| compound | symmetry | case | theory | remark | result |
|---|---|---|---|---|---|
| Mn5As2WO13 | I-4m2 | - | ML-r2SCAN+U | - | mean electron effective mass 0.51 m_e |
| ZnF2 | P42/mnm | Al on Zn's site | ML-HSE | further charges may be stable | transition level above valence band (+1/0) 6.04 eV |
| K₂N₂Te₅ | Pmn2₁, orthorhombic | (010) face | ML-r²SCAN | - | surface energy 0.12 J/m2 |
| KPdPaS3 | Cmcm | (112) surface, from the bulk band edges | ML-r²SCAN | - | ionization energy 4.69 eV |
| AuBiO₂ | R3̄m, rhombohedral | (0001) face | ML-r²SCAN | - | ionization energy 4.42 eV |
| Sb | Im-3m | dilute Mn solute | ML-r²SCAN | - | heat of solution from its element -0.04 eV |
| Mo (molybdenum) | - | dilute limit of Ag doping | ML-r²SCAN | - | heat of solution from its element 1.98 eV |
| TiZnBaS₄ | C2/m, monoclinic | - | ML-r2SCAN+rVV10 | - | hole mass 1.04 m_e |
| FeHfV₂ | C2/c, monoclinic | (101̄) face | ML-r²SCAN | - | work function 3.71 eV |
| Al₂MnNiO₆ | R3, rhombohedral | O diffusion via vacancies, ion charge: -2, path: the easiest | ML-r2SCAN on a learned potential's paths | - | migration barrier 1.39 eV |
| GaGdGe₂O₇ | P2₁/c, monoclinic | (102) face | ML-RPBE | - | adsorption energy of C by RPBE 4.37 eV |
| K3VS4 | I-43m | K migration by the vacancy mechanism, charge: 1, path: the easiest | ML-r2SCAN+rVV10 on a learned potential's paths | - | migration barrier 0.38 eV |
| Tc₃La₂Si | P6₃/mmc, hexagonal | - | ML-r2SCAN+rVV10 | - | estimated band gap 0.00 eV |
| In₀.₂₅Ga₀.₇₅As/GaAs₀.₃₇₅P₀.₃₁₂₅Sb₀.₃₁₂₅ on GaAs(001) | - | - | ML-HSE06 with spin–orbit coupling | this method failed a lab check | hole barrier from the first layer into the second -0.22 eV |
| cubic La₂O₃ (110) on a CuCl (110) substrate | - | - | ML-r2SCAN+rVV10 | this method failed a lab check | work of separation 1.19 J/m² |
| Sn2CdTiSe4 | Pmn21 | - | ML-HSEsol | without LO-TO splitting | highest zone-center phonon frequency 297 cm-1 |